Machine-learning estimates for possibly hypothetical materials:

Q: What does ML-DFT-HSE06 give for Zn₂SeO (R3m, #160)?
A: The E_f is -1.04 eV/atom.

Task: estimate the ML-DFT-r2SCAN result for Y2Zr2O5Se2 (I4/mmm).
Answer: static dielectric constant 16.2

Q: What does ML-r2SCAN+rVV10 give for Cu₂CoGeAs₃ (C2/m, #12)?
A: The predicted VBM–CBM gap is 0.00 eV.

Task: estimate the ML-DFT-r2SCAN result for the (221) surface of Ni₃V₂Th (Cmmm, #65).
Answer: work function Φ 3.67 eV

Q: What does ML-DFT-r2SCAN give for a neutral lead-site vacancy in PbSr₂Si₂O₇ (P-42₁m, #113) (lead-rich environment)?
A: The formation energy is 5.74 eV.

Task: estimate the ML-r2SCAN+rVV10 result for amorphous V47Ta34Al19 oxide (remark: a learned potential made the glass).
Answer: ρ 5.30 g/cm³

Q: What does ML-DFT-r2SCAN give for the (010) surface of Pd₁₀ZrLa (Pnma, #62)?
A: The surface formation energy is 1.46 J m⁻².

Task: estimate the ML-DFT-HSE06 result for Nb₂Ti₂CuLi₃O₁₂ (Pn-3, #201).
Answer: ion-clamped dielectric constant 6.35

Q: What does ML-DFT-r2SCAN give for zirconia covered by crystalline Zr₃Hf, with 2 O/nm² at the interface (remark: a learned potential made the glass; this method failed a lab check)?
A: The effective gate work function φm,eff is 3.51 eV.

Task: estimate the ML-r2SCAN with hybrid band edges result for amorphous Lu0.7Sn0.3O1.65 on 4H-SiC (remark: a learned potential made the glass; this method failed a lab check).
Answer: conduction band discontinuity (barrier for electrons) -0.72 eV

Task: estimate the ML-r2SCAN+rVV10 result for melt-quenched amorphous Zn₀.₆₆Si₀.₃₄O₁.₃₄ (remark: a learned potential made the glass).
Answer: Young modulus 80 GPa

Task: estimate the ML-DFT-r2SCAN result for In2AsSe (R-3m).
Answer: E_f -0.43 eV/atom

Q: What does ML-DFT-r2SCAN give for Sr₆Hf₃Ni₁₅Ge₁₀Mo₂ (Pmmm, #47)?
A: The predicted VBM–CBM gap is 0.00 eV.

Q: What does ML-r2SCAN+rVV10 with HSE06 band edges give for an iridium(001) coating on layered boron nitride-type boron nitride (0001)?
A: The n-type Schottky barrier height is 4.08 eV.

Q: What does ML-DFT-r2SCAN give for MoAl₂O₆ (P-31m, #162)?
A: The static dielectric constant is 30.5.

Q: What does ML-r2SCAN with HSE06 band edges give for hydrogen in an interstitial position in ScYO₃ (Ibca, #73) (under the most favorable growth conditions for the defect) (remark: further charges may be stable)?
A: The formation energy ΔEf with the Fermi level at the center of the bandgap is 0.85 eV.